Formula; Symmetry; System; Functional; HSE06 adsorption energy of OH [eV]
BaIn2O3(O2); Cmcm, #63; (010) surface; an ML model of the study of adsorption in HSE06 (starting from r2SCAN's structures); 1.45